Estimates from a network trained on simulations (not first-principles results):

Within ML-r²SCAN and r²SCAN+rVV10, RbBa3Y3Ag6Te8S3 in Cmcm is found to have an ionic permittivity of 7.9.